| formula | symmetry | case | theory | remark | result |
|---|---|---|---|---|---|
| cubic perovskite cesium magnesium fluoride | - | - | ML-hybrid DFT (HSE06) | - | predicted electronic band gap 9.14 eV |
| Sb3Al gate electrode on a-SiO2 | - | - | ML-DFT (r2SCAN) | a learned potential made the glass | unrelaxed W_sep 0.28 J/m² |
| (10-13)-oriented K6Mg9Si30As16 surface | P31m, trigonal | - | ML-DFT (r2SCAN) | - | IP 3.97 eV |
| FePd on amorphous ZrO2 with 2 O/nm² between them | - | - | ML-DFT (r2SCAN) | a learned potential made the glass | unrelaxed W_sep 2.15 J/m² |
| Y2ScGaC | P4/mmm, tetragonal | - | ML-DFT (r2SCAN) | - | B0 91 GPa |
| nickel metasilicate (NiSiO3) | R-3, rhombohedral | (21-34) surface | ML-r2SCAN+U+rVV10 | - | surface energy σ 1.71 J/m² |
| (110)-oriented ordered GaAs0.125P0.875 surface | F-43m, cubic | - | ML-r2SCAN+rVV10 | - | surface energy σ 1.01 J/m² |
| a-Ta0.9Ca0.1O2.35/InGaSb2 | - | - | ML-r2SCAN with hybrid band edges | a learned potential made the glass; this method failed a lab check | conduction band discontinuity (barrier for electrons) 2.09 eV |